Formula	Symmetry	System	Functional	Remark	(0/1-) defect level above the top of the valence band [eV]
Ga2MgO4	P4122	N incorporated on the O sublattice	ML-HSE06	further charges may be stable	2.43
Hf2N2Se	P63/mmc	Si on N's site	ML-HSE06	further charges may be stable	1.26
Ge3N4	Fd-3m	C incorporated on the N sublattice	ML-HSE06	further charges may be stable	1.21
ferroelectric orthorhombic HfO2	-	Nb incorporated on the Hf sublattice	ML-PBE0	further charges may be stable	4.44
In2TeS4	I4/m	S vacancy	ML-DD-RSH-CAM	further charges may be stable	1.68
N12OP6Zn4	I-43m	C incorporated on the N sublattice	ML-r²SCAN with HSE06 band edges	further charges may be stable	2.43
AcAlCO	P63mc	N incorporated on the O sublattice	ML-HSE06	further charges may be stable	0.27
Cu2SiSeS2	Imm2	P on Si's site	ML-DD-RSH-CAM	further charges may be stable	1.21
Al3BiCu4Pt4Se12	P212121	Cu-site vacancy	ML-DD-RSH-CAM	further charges may be stable	0.00
LiInW3O8	P3m1	O vacancy	ML-r²SCAN with HSE06 band edges	further charges may be stable	2.10
Ag2LaO2PuSe2	P4mm	Ag-site vacancy	ML-HSE06	further charges may be stable	0.13
YNbO4	C2/c	Mo on Nb's site	ML-r²SCAN with HSE06 band edges	further charges may be stable	4.34